Estimates from a network trained on simulations (not first-principles results).

Formula  Space group  Case  Method  Remark  Result
triclinic Sr2CoMoO6  P-1, #2  -  ML-r2SCAN+U  -  shear modulus 54 GPa
amorphous gallium-arsenic-tellurium-selenium (22 at.% Ga, 5 at.% As, 37 at.% Te and 36 at.% Se)  -  -  ML-HSE06 hybrid DFT  a learned potential made the glass  estimated gap without tail states 1.54 eV
Au  -  dilute Mg impurity  ML-r2SCAN meta-GGA  -  heat of solution from its element -1.63 eV
a-Y20Sc9La6.3Zr3.9O60.8  -  -  ML-r2SCAN+rVV10  a learned potential made the glass  density 5.13 g/cm³
orthorhombic Ti2Cd2B3  Cmcm, #63  -  ML-r2SCAN, quasi-harmonic to first order  -  mean linear thermal expansion at 300 K by r2SCAN 11.3 10⁻⁶/K
hexagonal Tm(0001)/cubic TiRu(111) stack  -  -  ML-r2SCAN+rVV10  this method failed a lab check  work of separation 4.25 J/m²
tetragonal Hf2TaBi  I4/mcm, #140  -  ML-r2SCAN meta-GGA  -  bulk modulus 117 GPa
orthorhombic Ag2AuAsS4  Pmn2_1, #31  -  ML-r2SCAN meta-GGA  -  bulk modulus 51.1 GPa
orthorhombic Mo5Si2  Pmm2, #25  -  ML-r2SCAN meta-GGA  -  plasma frequency 4.31 eV
BaIr2Zn  R-3m  -  ML-r2SCAN meta-GGA  -  estimated band gap 0.00 eV
tetragonal Ti5Te10As2P3  P4/mmm, #123  Te vacancy migration, path: the easiest  ML-r2SCAN on a learned potential's paths  -  migration barrier 0.87 eV
InxAl1−xAs (x = 0.75)–InxAl1−xAs (x = 0.875) heterointerface, pseudomorphic on InP(001)  -  -  ML-HSE06+SOC  this method failed a lab check  hole barrier from the first layer into the second -0.10 eV
Au(001) deposited on spinel-type ZnGa2O4(001)  -  -  ML-r2SCAN+rVV10 with HSE06 band edges  -  electron barrier 1.55 eV
Sb  I41/amd  dilute V solute  ML-r2SCAN meta-GGA  -  heat of solution from its element 0.39 eV
hexagonal Laves phase Mg2Ir3Si  -  -  ML-r2SCAN meta-GGA  -  shear modulus 73 GPa
Zr3Sc2CuRu2  F-43m  -  ML-DFT (PBEsol)  -  bulk modulus 133 GPa
hexagonal GdTaB4 (10-12) surface  P6/mmm, #191  -  ML-RPBE  -  adsorption energy of O by RPBE -2.16 eV
Fm-3m NaF(100) on R-3m Ba3V2O8(01-12)  -  -  ML-r2SCAN+rVV10 with HSE06 band edges  -  valence offset (film less substrate) -1.81 eV
Si0.28125Ge0.71875/Hg0.5Zn0.5Se on Si(110)  -  -  ML-HSE06+SOC  this method failed a lab check  electron barrier from the first layer into the second -0.58 eV
orthorhombic Pd14InSe (0 1 0) surface  Cmce, #64  -  ML-r2SCAN meta-GGA  -  surface energy 1.21 J/m²
amorphous Si82Fe18 oxynitride with 28% N  -  -  ML-r2SCAN+rVV10  a learned potential made the glass  formation energy -2.23 eV/atom
KNbO3–Ba0.5Sr0.5Zr0.25Sn0.75O3 heterointerface, pseudomorphic on PrScO3(001)  -  -  an ML model of a dielectric-dependent hybrid+SOC  this method failed a lab check  electron barrier from the first layer into the second 1.77 eV
Pd(001) deposited on wurtzite-type ZnO(10−10)  -  -  ML-r2SCAN+rVV10 with HSE06 band edges  -  electron barrier 0.63 eV
a-Zn34.4Al6.4Si3.2Zr1.8O54.1  -  -  ML-r2SCAN+rVV10  a learned potential made the glass  density 4.87 g/cm³
Re(0001)/single-layer SnS2 contact  -  -  ML-r2SCAN+rVV10  -  unrelaxed work of separation 6.51 J/m²
hexagonal La6RhSb2 (10-10) surface  P-62m, #189  -  ML-r2SCAN+rVV10  -  surface energy 0.87 J/m²
Mg2Mn(AsO4)2  P21/c  -  ML-r2SCAN+U  -  bulk modulus 81 GPa
Ca3RuInP4  Cmc21  (010) surface  ML-BEEF-vdW, on RPBE's structures  -  adsorption energy of OH by BEEF-vdW -1.10 eV
F-43m GaP(111)B on P63/mmc MoTe2(0001)  -  -  ML-r2SCAN+rVV10  this method failed a lab check  work of separation 0.42 J/m²
CuAs24Pd8Au3  Pca21  -  ML-r2SCAN meta-GGA  -  bulk modulus 110 GPa
monoclinic Mg2V2O7  C2/m, #12  -  ML-HSE06 with spin-orbit coupling where it matters, over all directions  -  mean electron effective mass 2.61 electron masses
orthorhombic Mg2Mn  Pnma, #62  Mg vacancy migration, path: the easiest  ML-r2SCAN on a learned potential's paths  -  migration barrier 0.33 eV